Machine-learning estimates for known or invented materials (not first-principles results):

C12H12F4O8Ca (P-1) was studied in ML-r²SCAN and r²SCAN+rVV10, where its highest polar LO phonon frequency equals 3482 cm-1.
NiFe2(As2O7)2 (P21/c) was studied in ML-r²SCAN+U and HSE06, where its highest polar LO phonon frequency equals 985 cm-1.
Ca3AlO4F (I4/mcm) was studied in ML-r2SCAN, where its highest polar LO phonon frequency equals 844 cm-1.
Within ML-r²SCAN and r²SCAN+rVV10, thallium(III) selenide (Cmc21) is found to have a highest polar LO phonon frequency of 222 cm-1.
Within ML-r²SCAN+rVV10 and r²SCAN, Ag3Ba2S5Te6Y5 (P-1) is found to have a highest polar LO phonon frequency of 305 cm-1.
BCoS3 (R-3c) was studied in ML-r²SCAN+U, where its highest polar LO phonon frequency equals 831 cm-1.
HfLaO6Sb (R-3m) was studied in ML-r2SCAN, where its highest polar LO phonon frequency equals 699 cm-1.
beta-indium iodate was studied in ML-r²SCAN+rVV10 and r²SCAN, where its highest polar LO phonon frequency equals 837 cm-1.
Within ML-r²SCAN and r²SCAN+rVV10, BaSbTe3 (P212121) is found to have a highest polar LO phonon frequency of 171 cm-1.
Bi2Ca2Ga2O5Te3 (P-1) was studied in ML-r²SCAN and r²SCAN+rVV10, where its highest polar LO phonon frequency equals 725 cm-1.
AgGa2S6Te2Y3 (Pna21) was studied in ML-r²SCAN+rVV10 and r²SCAN, where its highest polar LO phonon frequency equals 382 cm-1.
Within ML-r²SCAN+rVV10 and r²SCAN, AlCsIn2O4Te4 (P-1) is found to have a highest polar LO phonon frequency of 812 cm-1.
Within ML-r2SCAN, Ra3(BO3)P (P63/mmc) is found to have a highest polar LO phonon frequency of 1233 cm-1.
Ag3O3Sm (P63/m) was studied in ML-r2SCAN, where its highest polar LO phonon frequency equals 561 cm-1.
CaGeO2 (Pmc21) was studied in ML-r²SCAN+rVV10 and r²SCAN, where its highest polar LO phonon frequency equals 732 cm-1.
Ga2O11Si4 (P-1) was studied in ML-r²SCAN and r²SCAN+rVV10, where its highest polar LO phonon frequency equals 1247 cm-1.
PdSrMn2O6 (P63/mmc) was studied in ML-r²SCAN+U and HSE06, where its highest polar LO phonon frequency equals 721 cm-1.
Within ML-r²SCAN and HSE06, Ba2LaNpO6 (C2/m) is found to have a highest polar LO phonon frequency of 647 cm-1.
InO4TiZn (Imma) was studied in ML-r²SCAN+U and HSE06, where its highest polar LO phonon frequency equals 671 cm-1.
Nb3AsP6O24 (Pmm2) was studied in ML-r2SCAN, where its highest polar LO phonon frequency equals 1294 cm-1.
Bi2In3O12Sc3 (Pm) was studied in ML-r2SCAN, where its highest polar LO phonon frequency equals 706 cm-1.
ErHOSe (P63mc) was studied in ML-r²SCAN and r²SCAN+rVV10, where its highest polar LO phonon frequency equals 3479 cm-1.
Cu3KS2 (R-3m) was studied in ML-r²SCAN and r²SCAN+rVV10, where its highest polar LO phonon frequency equals 384 cm-1.
Within ML-r²SCAN and r²SCAN+rVV10, GdCdO2Cl (P21/m) is found to have a highest polar LO phonon frequency of 616 cm-1.